Learned estimates of DFT results for real and hypothetical materials

crystal & space group & functional & electron effective mass m* [m₀] \\
\hline
monoclinic C$_6$H$_4$Cl$_3$KN$_2$O$_3$ & P2$_1$/m & ML-r²SCAN+rVV10 & 5 \\
orthorhombic CuEuO$_3$ & Pnma & ML-r²SCAN+U & 2.7 \\
CsRb2Br3 & P-3m1 & ML-r²SCAN+rVV10 & 0.4 \\
tetragonal CeTl$_2$Ga$_5$Te$_8$Se$_2$ & I4mm & ML-r²SCAN+rVV10 & 0.7 \\
triclinic C$_{21}$H$_{16}$O$_2$S & P1 & ML-r²SCAN+rVV10 & 7 \\
triclinic K$_2$BaBi$_3$MnFe$_5$O$_{15}$ & P-1 & ML-r²SCAN & 5 \\
monoclinic ordered Rb$_{0.75}$Li$_{0.25}$AgF$_2$ & C2/m & ML-r²SCAN & 0.7 \\
orthorhombic NaOH·H$_2$O & Pbca & ML-r²SCAN+rVV10 & 0.5 \\
tetragonal Rb$_2$EuTiF$_{20}$ & P4$_2$/m & ML-r²SCAN & 21 \\
orthorhombic BaCa$_2$WN$_4$ & Pbca & ML-r²SCAN & 1.7 \\
HHf2TeO8 & C2/m & ML-r²SCAN & 1.4 \\
trigonal CaCdSeS & P3m1 & ML-r²SCAN & 0.24 \\
triclinic HgBe$_2$Se$_3$ & P-1 & ML-r²SCAN+rVV10 & 0.3 \\
monoclinic Ca$_6$H$_{14}$C$_6$Br$_4$O$_9$ & Pm & ML-r²SCAN+rVV10 & 1.4 \\
monoclinic SrPdO$_3$(HPO$_4$)·H$_2$O & C2/c & ML-r²SCAN & 3 \\
rhombohedral MnPt$_3$O$_8$ & R-3m & ML-r²SCAN & 2.0 \\
orthorhombic C$_8$H$_4$BrNO$_3$ & P2$_1$2$_1$2 & ML-r²SCAN+rVV10 & 7 \\
monoclinic SrYF$_5$ & C2/c & ML-r²SCAN & 1.4 \\
tetragonal ordered K$_{1.5}$Li$_{0.5}$NpTe$_3$ & I-42d & ML-r²SCAN+rVV10 & 9 \\
monoclinic TlSrInO$_4$ & P2$_1$/m & ML-r²SCAN & 0.3 \\
triclinic C$_{30}$H$_{22}$Cl$_2$N$_2$Se$_4$Pt & P-1 & ML-r²SCAN+rVV10 & 6 \\
orthorhombic TlAlO$_2$ & Pna2$_1$ & ML-r²SCAN & 0.6 \\
monoclinic NaZnBO$_3$ & Cc & ML-r²SCAN, without spin-orbit coupling, over all directions & 0.5 \\
triclinic Mn$_5$Fe(CrO$_4$)$_6$ & P1 & ML-r²SCAN+U & 8 \\
monoclinic Ba$_2$(CN$_2$)Cl$_2$ & C2/m & ML-r²SCAN+rVV10 & 0.7 \\
tetragonal ordered Ba$_{0.75}$Ca$_{0.25}$Br$_2$ & I4/mmm & ML-r²SCAN+rVV10 & 0.8 \\
La6Al2SiSe14 & P3 & ML-r²SCAN+rVV10 & 1.1 \\
orthorhombic Ba$_2$MnGaS$_5$ & Cmc2$_1$ & ML-r²SCAN+rVV10 & 1.6 \\
monoclinic KTl$_2$F$_8$ & C2/m & ML-r²SCAN & 2.4 \\
monoclinic P$_7$H$_8$C$_7$N$_2$F$_6$ & P2$_1$/c & ML-r²SCAN+rVV10 & 4 \\
triclinic ordered Ba$_{0.5}$Ca$_{0.5}$Te$_{0.5}$Se$_{0.5}$ & P1 & ML-r²SCAN+rVV10 & 0.5 \\
phosphammite ((NH$_4$)$_2$HPO$_4$) & - & ML-r²SCAN+rVV10 & 0.5 \\